Approximate values: calculated results with some random noise added.

Approximate r²SCAN upper bound for the barrier height of long-range 3-D migration for H migration by the interstitial mechanism in SiO2 (P3221, α-quartz, charge -1): 0.50 eV.
The approximate HSE functional places the binding energy of the complex (positive = bound) for Fermi energy at the conduction band edge for Ga on Al's site next to interstitial O in alpha-Al2O3 (R-3c) (remark: some electrons of Ga_Al–O_i(-4) may be the host's own; Ga_Al–O_i(-4) may not be converged; some electrons of Ga_Al(-2) may be the host's own) at about 0.3 eV.
Estimated highest solute-jump saddle-point energy Esp for vacancy-assisted diffusion of substitutional titanium on tantalum sites in rock-salt tantalum monocarbide (Fm-3m, no. 225) (remark: The lowest form has the vacancy as far from the guest as the definition allows, so they may repel, and be kept together only by the definition) (approximate r²SCAN): about 4.27 eV.
The conduction band offset of InAs0.8125Sb0.1875 with respect to Al0.8125Ga0.1875As0.375Sb0.625 for Al0.8125Ga0.1875As0.375Sb0.625/InAs0.8125Sb0.1875 on GaSb(001), according to approximate HSE06+SOC, is about -1.07 eV.
Method: approximate HSE; property: 3D migration energy barrier Em; structure: migration of the bromine interstitial in rhombohedral lithium tantalate (R3c, no. 161, q = -1) (remark: In r2SCAN another form that isn't compact lies up to 0.5 eV below the one that the barrier counts from; The lowest form's or the saddle's largest moves, in the smaller cell and then in HSE06, add up to over 0.8 Å, so HSE06's value is less sure); value: 0.9 eV.
The predicted migration barrier within the (0 0 1) plane for migration of the indium interstitial in hexagonal lanthanum(III) oxide (P-3m1, no. 164, q = +1), using approximate HSE, is 1.1 eV.
We consider vacancy-assisted diffusion of substitutional gallium on beryllium sites in wurtzite beryllia (P63mc, no. 186, q = -1), for which the approximate r²SCAN upper bound for the barrier height of long-range 3-D migration is 2.3 eV.
Here the solute segregation energy ΔE_seg referenced to a bulk-like site in Ge for Zn substituting for Ge or Si at the interface of Ge grown on Si0.25Ge0.75(001) (1.59×10¹⁴/cm²) (remark: the alloy is an ordered stand-in) is given by approximate r²SCAN as 0.1 eV.
The conduction band offset of AlAs0.125P0.875 with respect to Al0.375Ga0.625P that approximate HSE06+SOC assigns to an AlGaP (Al content 37.5%)/AlAsP (P content 87.5%) heterostructure, coherently strained to (001)-oriented GaAs0.375P0.625 is 0.0 eV.
In the case of Si in place of Al or Ga at the interface of Al0.25Ga0.75As on GaAs(001) (0.78×10¹⁴ per cm²), the impurity segregation energy (interface minus bulk GaAs) from approximate r²SCAN is about 0.07 eV.
With the approximate r²SCAN functional, the impurity segregation energy (interface minus bulk GaN) for silicon sitting on aluminum or gallium sites where the Al0.25Ga0.75N layer meets the underlying GaN(0001) (2.85×10¹⁴/cm²) works out to about -0.01 eV.
The impurity segregation energy (interface minus bulk GaAs) for silicon sitting on gallium or indium sites where the In0.5Ga0.5P layer meets the underlying GaAs(001) (1.56×10¹⁴/cm²), according to approximate HSE, is -0.20 eV.
Our approximate r²SCAN estimate of the energy of vacancy formation for Al migration by the vacancy mechanism in Nb (Im-3m, bcc, on Nb's site, paired with a vacancy of Nb) is 3.24 eV.
The approximate r²SCAN result for the impurity segregation energy (interface minus bulk AlAs) of the AlAs/GaAs(001) heterojunction with an interfacial C_As defect (0.78×10¹⁴/cm²) is about -0.14 eV.
With exchange and correlation described by approximate HSE, the metastable (-/2-) level's depth below the conduction band minimum for interstitial oxygen (O(i)) in bixbyite indium sesquioxide is about 0.36 eV.
